Estimates, from a fitted model

# ML-estimated energy gap [electron volts]; ML-estimated thermal conductivity [W/(cm K)]
Mg0.6Ca0.4Zn2N2 [P-3m1] | 2.0 0.058
CsK3Si3Se8 | 2.8 0.0075
Ag2ZnGeS4 | 2.5 0.0074
CsRb2ICl2 | 6.5 0.0076
Sr2Ni0.13Zn0.87SeO6 | 3.8 0.0191
Cd0.99Bi0.01O | 2.5 0.068
BaMn0.06Re0.94H9 | 3.2 0.0211
AgCe0.7Ga0.3Te2 | 0.9 0.0062
RbHfCuSe3 [Cmcm] | 1.1 0.0084
Zn0.1Pb0.9Te0.5Se0.35S0.15 | 0.51 0.0052
BaLi0.1Na0.9B5O9 | 4.8 0.0231
Ag2GeF2(SeO3)2 | 3.3 0.0075
K3B2F9 [P-3m1] | 10.1 0.0187
YInNb2O8 | 4.2 0.0252
CuZn2GaTe3.7Se0.3 | 1.5 0.0372
YbZrNbO6 | 4.0 0.0322
Cr0.25Ga0.75SnTe3 | 0.50 0.0077
HGd2CoMo4O16 | 2.5 0.0180
Bi0.5Sb1.5Te2S | 0.33 0.0076
RbZn4Ga5S12 | 3.3 0.0211
Rb4W2Cl10O | 1.5 0.0077
Ni0.8Cu0.2BiO3 | 1.3 0.0237
Rb2S0.25Te0.75 | 2.6 0.0125
In0.81Ga0.19P | 1.6 0.145